Neural-network predictions (not calculations).

- CsY3NiAg9Sn2 (space group P63mc): ML-r2SCAN K$_0$ 57 GPa
- AlCrV2O8 (space group C2/m): ML-r2SCAN K$_0$ 132 GPa
- CoHf$_2$P (space group P2$_1$/m, monoclinic): ML-r2SCAN K$_0$ 173 GPa
- PrCu3WS6 (space group Pm): ML-r2SCAN+rVV10 K$_0$ 47.2 GPa
- Ag$_{14}$Ni$_7$Nb$_7$Ge$_3$Se$_{35}$ (space group P$\bar{1}$, triclinic): ML-r2SCAN+rVV10 K$_0$ 40.9 GPa
- Al$_9$Ir$_2$Y (space group I4$_1$/amd, tetragonal): ML-r2SCAN K$_0$ 125 GPa
- AlCoMn$_4$ (space group Amm2, orthorhombic): ML-r2SCAN K$_0$ 100 GPa
- NdY2Pd2Si4 (space group C2/m): ML-r2SCAN K$_0$ 109 GPa
- PtPdCrNb (space group P4/mmm, tetragonal): ML-r2SCAN K$_0$ 198 GPa
- BaNiSi2O6 (space group C2/c): ML-r2SCAN+U K$_0$ 112 GPa
- HfRhO4 (space group P2/m): ML-r2SCAN+rVV10 K$_0$ 222 GPa
- NbTi$_2$BC$_2$O (space group P$\bar{3}$m1, trigonal): ML-r2SCAN K$_0$ 232 GPa
- La$_3$Ge$_3$P$_2$ (space group P2$_1$2$_1$2, orthorhombic): ML-r2SCAN K$_0$ 68 GPa
- ZnNi$_5$La$_{12}$ (space group Immm, orthorhombic): ML-r2SCAN K$_0$ 37.2 GPa
- GaCr$_6$V$_5$ (space group Immm, orthorhombic): ML-r2SCAN K$_0$ 122 GPa
- Zr3Al2 (space group P42/mnm): ML-r2SCAN K$_0$ 110 GPa